ML estimates for possibly hypothetical materials (not first-principles results):

Compound, Space group, Method, Remark, Result
orthorhombic yttrium manganese aluminum sulfide YMnAlS4, Imma, ML-r2SCAN meta-GGA, -, formation energy -1.6 eV/atom
tetragonal Y2Hf2O5S2, I4/mmm, ML-HSE06 hybrid DFT, -, electronic permittivity 4.5
stack with a mixed oxide of gadolinium (75%) and scandium (25%) between amorphous SiO2 and amorphous HfO2, -, ML-r2SCAN meta-GGA, a learned potential made the glass; this method failed a lab check; the HfO2 is largely crystalline, threshold shift -0.38 V
Ge24.9Y11.1Sc2.3O45N16.6 glass, -, ML-r2SCAN meta-GGA, a learned potential made the glass, estimated gap with tail states 3.1 eV
amorphous Si66Nb18Zr16 oxide, -, ML-r²SCAN+rVV10, a learned potential made the glass, density 3.0 g/cm³
tetragonal Al2SbP, P-4m2, ML-HSEsol, -, formation energy -0.4 eV/atom
Nb-doped In2O3 glass (22 cation % Nb), -, ML-r²SCAN+rVV10, a learned potential made the glass, density 6.4 g/cm³
bilayer AgSe2Cl, -, ML-r²SCAN+rVV10, this method failed a lab check, work of separation 0.30 J/m²